Machine-learning estimates, not calculations

{"formula": "CuS2(100) (Pa-3) on C(100) (Fd-3m)", "xc": "ML-predicted r2SCAN+rVV10", "remark": "this method failed a lab check: work of separation", "work of separation [J m-2]": 2.74}